At the ML-r2SCAN, quasi-harmonic to first order level, triclinic W2CuSrO8 (space group P-1) shows a mean linear thermal expansion at 300 K by r2SCAN of 8 10⁻⁶/K.
According to ML-r2SCAN, quasi-harmonic to first order, orthorhombic BeLi6O4 (space group Pmmn) has a mean linear thermal expansion at 300 K by r2SCAN of 17 10⁻⁶/K.
According to ML-r2SCAN, quasi-harmonic to first order, rhombohedral Zn6Zr6Ge3Se6N10 (space group R3m) has a mean linear thermal expansion at 300 K by r2SCAN of 7 10⁻⁶/K.
At the ML-r²SCAN level, cubic In3Hf3C (space group Fd-3m) shows a mean linear thermal expansion at 300 K of 11 ppm/K.
According to ML-r²SCAN, cubic boron (B) (space group Fm-3m) has a mean linear thermal expansion at 300 K of 4 ppm/K.
According to ML-r²SCAN, tetragonal Pt6Ag2In3Li3K6 (space group P4mm) has a mean linear thermal expansion at 300 K of 22 ppm/K.
At the ML-r²SCAN level, tetragonal ZnNi4La2Ge3 (space group P-4m2) shows a mean linear thermal expansion at 300 K of 13 ppm/K.
At the ML-r2SCAN, quasi-harmonic to first order level, monoclinic V9AlMgY7O28 (space group C2/m) shows a mean linear thermal expansion at 300 K by r2SCAN of 7 10⁻⁶/K.